Estimates from a network trained on simulations (not first-principles results)

| Crystal | Space group | System | Theory | Remark | Result |
|---|---|---|---|---|---|
| amorphous zinc-silicon-arsenic-tellurium (45 at.% Zn, 30 at.% Si, 16 at.% As and 9 at.% Te) | - | - | ML-r²SCAN+rVV10 | a learned potential made the glass | material density 4.90 g cm⁻³ |
| Zn₀.₆B₀.₄O₁.₂/4H-SiC | - | - | ML-r²SCAN with hybrid band edges | a learned potential made the glass; this method failed a lab check | CBO (barrier for electrons) -0.26 eV |
| Ag₃AsF₈ | C222 | - | ML-r²SCAN+rVV10 | - | ΔH_f -1.68 eV/atom |
| Pm3̄m TlCl(110)/R3̄c Al₂O₃(0001) junction | - | - | ML-r²SCAN+rVV10 | this method failed a lab check | ideal work of separation 1.00 J m⁻² |
| SrSn₀.₅Ti₀.₅O₃/KTa₀.₅Nb₀.₅O₃ heterojunction on a (001) CaHfO₃ substrate | - | - | an ML model of a dielectric-dependent hybrid + SOC | this method failed a lab check | conduction band lineup (KTa₀.₅Nb₀.₅O₃ measured from SrSn₀.₅Ti₀.₅O₃) -1.64 eV |
| amorphous Sn50Ba32Ti18 oxide | - | - | ML-r²SCAN with HSE06's shift | a learned potential made the glass; this method failed a lab check | estimated Tauc optical gap 3.73 eV |
| Nb₉Pd₉Rh₂₆ | Cm | - | ML-r²SCAN | - | ΔH_f -0.41 eV/atom |
| amorphous calcium-carbon-hydrogen (8 at.% Ca, 82 at.% C and 10 at.% H, 1.950 g/cm3) | - | - | ML-r²SCAN+rVV10 | a learned potential made the glass | Young's modulus E 158 GPa |
| Sb₃SiZr₂ | P2₁/m | - | ML-r²SCAN | - | G-modulus 65 GPa |
| F₂₀Hf₆Sn₅Ti₄ | Cmcm | - | ML-G0W0 with spin-orbit coupling | - | estimated energy band gap 1.41 eV |
| Li2SiTe3 | Cc | Si vacancy | ML-r²SCAN+rVV10 with HSE06 band edges | further charges may be stable | acceptor level (0/-1) above E_v 1.25 eV |
| As₂Ba₂Cr₃O₂ | P6₃/mmc | - | ML-GGA-PBEsol | - | ρ(300 K) 103 μΩ-cm |
| Mn | P6₃/mmc | dilute limit of Ga doping | ML-r²SCAN | - | E_sol relative to the pure solute element -0.63 eV |
| P3₂21 SiO₂(011̄1) covered by Cmcm SnSe(010) | - | - | ML-r²SCAN+rVV10 with HSE06 band edges | - | valence band lineup (SnSe measured from SiO₂) 4.22 eV |
| amorphous Mg37Si37Y26 oxynitride with 32% N | - | - | ML-r²SCAN | a learned potential made the glass | form. energy -2.53 eV/atom |
| Pnma YScO3(100) on P-4m2 AlInAs2(100) [zincblende (110)] | - | - | ML-r²SCAN+rVV10 | this method failed a lab check | ideal work of separation 1.56 J m⁻² |
| I4/m CsAgO(110)/R3m Sb₂TeSe₂(0001) junction | - | - | ML-r²SCAN+rVV10 | this method failed a lab check | ideal work of separation 0.24 J m⁻² |
| BCr₃Hf₄N₄P₃ | I4̄m2 | - | ML-r²SCAN | - | estimated energy band gap 0.00 eV |
| Al₃LaZn₂ | P6/mmm | - | ML-r²SCAN | - | G-modulus 46.1 GPa |
| Cr2SiO8 | P-3 | - | ML-r²SCAN+rVV10 | - | ΔH_f -1.97 eV/atom |
| ZrO₂ covered by crystalline YPb, with 2 O/nm² at the interface | - | - | ML-r²SCAN | a learned potential made the glass | unrelaxed W_ad 3.69 J m⁻² |
| Ta2VFe3 | P63/mmc | (10-10) surface | ML-r²SCAN | - | electron work function 4.27 eV |
| a-La₄₃.₃O₄₀.₃N₁₆.₄ | - | - | ML-r²SCAN | a learned potential made the glass | static dielectric constant ε_0 27.6 |
| F₁₀Fr₄Np | I4/m | - | ML-HSE | - | ΔH_f -2.94 eV/atom |
| Ba₂F₆GeO | Cc | at T = 300 K | ML-r²SCAN | - | lattice thermal conductivity without isotope scattering 1.36 W/m·K |
| Co₃In₄O₂₄P₆ | P4bm | - | ML-r²SCAN+U | - | m_h* 18.3 mₑ |
| Al₉Cu₆Sc₂Sn | P6/mmm | - | ML-r²SCAN | - | G-modulus 66 GPa |
| Na₄O₁₂Ti₅ | C2/m | - | ML-r²SCAN | - | G-modulus 49 GPa |
| CuIrNd₂ | Pm3̄m | - | ML-r²SCAN, from the Fermi surface | - | mean plasma frequency 4.96 eV |
| (010)-oriented SbSe₁₈Te₃V₂ surface | P1̄ | - | ML-r²SCAN | - | surface energy γ 0.09 J m⁻² |
| Mg2BeO3 | Cc | neutral O vacancy, O-rich | ML-r²SCAN | - | formation energy 6.76 eV |
| Fd3̄m TiW(100) [bcc (100)] on a R3̄ Zn₂SiO₄(213̄1) substrate | - | - | ML-r²SCAN+rVV10 with HSE06 band edges | this method failed a lab check | n-type SBH 0.77 eV |